Surrogate-model predictions

* FeSn(10-10) (P6/mmm) covered by Cd(10-10) (P63/mmc): estimated r²SCAN+rVV10 work of separation W_sep 1.5 J m-2
* Zr(10-10) (P63/mmc) covered by Nb(100) (Im-3m): estimated r²SCAN+rVV10 work of separation W_sep 4 J m-2
* TiAl(101) in contact with Ta-terminated tungsten carbide-type TaN(10−12): estimated r²SCAN+rVV10 (remark: this method has passed no lab check, and failed one on pairs that react) work of separation W_sep 3.6 J m-2
* NbSe2(0001) (P63/mmc) covered by ThTe(110) (Pm-3m): estimated r²SCAN+rVV10 work of separation W_sep 1.8 J m-2
* Pm-3m NbIr3(111) on Pm-3m HfIr3(100): estimated r²SCAN+rVV10 work of separation W_sep 5.6 J m-2
* Pnma Ni2Si(100) on Pnma GeSe(100): estimated r²SCAN+rVV10 (remark: this method failed a lab check: work of separation) work of separation W_sep 1.8 J m-2
* YIr2(111) (Fd-3m) covered by Ta(110) (Im-3m): estimated r²SCAN+rVV10 work of separation W_sep 4.2 J m-2
* R-3 MgPSe3(0001) on F-43m SiC(111)B: estimated r²SCAN+rVV10 work of separation W_sep 0.7 J m-2
* P213 PtAl(110) on Fm-3m KI(110): estimated r²SCAN+rVV10 (remark: this method failed a lab check: work of separation) work of separation W_sep 0.6 J m-2
* Im-3m Mo(110) on Fm-3m MgS(100): estimated r²SCAN+rVV10 (remark: this method failed a lab check: work of separation) work of separation W_sep 1.5 J m-2
* SnSb2Te4(0001) (R-3m) covered by ThS2(001) (Pnma): estimated r²SCAN+rVV10 work of separation W_sep 0.5 J m-2
* Te(10-10) (P3121) covered by WP2(010) (Cmc21): estimated r²SCAN+rVV10 (remark: this method failed a lab check: work of separation) work of separation W_sep 0.3 J m-2
* FeAs2(010) (Pnnm) covered by CsO(011) (Immm): estimated r²SCAN+rVV10 work of separation W_sep 0.4 J m-2
* W(110) on MgTiO3(10−14) (ilmenite structure): estimated r²SCAN+rVV10 (remark: this method failed a lab check: a work of adhesion's change between two substrates) work of separation W_sep 1.6 J m-2
* I4/mcm CuAl2(211) on P-3m1 Rb2PtC2(10-10): estimated r²SCAN+rVV10 (remark: this method failed a lab check: work of separation) work of separation W_sep 0.4 J m-2
* TmNiSb(100) (F-43m) covered by RuO2(110) (P42/mnm): estimated r²SCAN+rVV10 (remark: this method failed a lab check: work of separation) work of separation W_sep 2.8 J m-2
* P4/mmm SrNb4O6(001) on C2/m BiSe2(100): estimated r²SCAN+rVV10 (remark: this method failed a lab check: work of separation) work of separation W_sep 1.4 J m-2
* WB(112) (I41/amd) covered by CuAu3(100) (Pm-3m): estimated r²SCAN+rVV10 work of separation W_sep 3.1 J m-2
* Ca3SiO(110) (Pnma) covered by PtAl(111) (P213): estimated r²SCAN+rVV10 (remark: this method failed a lab check: work of separation) work of separation W_sep 2.3 J m-2
* GeTe(110) (Fm-3m) covered by PdTe(10-10) (P63/mmc): estimated r²SCAN+rVV10 (remark: this method failed a lab check: work of separation) work of separation W_sep 0.8 J m-2
* NaI(110) (Fm-3m) covered by TaN(100) (Fm-3m): estimated r²SCAN+rVV10 (remark: this method failed a lab check: work of separation) work of separation W_sep 0.4 J m-2
* P6/mmm YSi2(11-20) on Cmc21 Cs2S3(110): estimated r²SCAN+rVV10 (remark: this method failed a lab check: work of separation) work of separation W_sep 0.5 J m-2
* Ti(0001) (P63/mmc) covered by Fe3Al2Si4(010) (Cmcm): estimated r²SCAN+rVV10 work of separation W_sep 4.1 J m-2
* P-6m2 NbN(10-11) on Cmcm ScGe(001): estimated r²SCAN+rVV10 work of separation W_sep 2.5 J m-2